## Sr4HfTi3Te12 in P4/mnc
ML-DFT-HSE06 results
energy of formation: -1.2 eV per atom

## orthorhombic Cr$_{2}$Ta$_{7}$O$_{14}$ in Amm2
ML-DFT-r2SCAN results
predicted band gap: 0.0 eV

## two-layer Mn$_{2}$NiSe$_{4}$
ML-r2SCAN+rVV10 results
remark: this method failed a lab check
work of separation: 0.47 J/m²

## interface of In$_{0.875}$Ga$_{0.125}$As$_{0.625}$P$_{0.375}$ with AlGaSb (Al content 31.25%) on a (001) GaSb substrate
ML-HSE06 with spin–orbit coupling results
remark: this method failed a lab check
electron barrier from the first layer into the second: 1.0 eV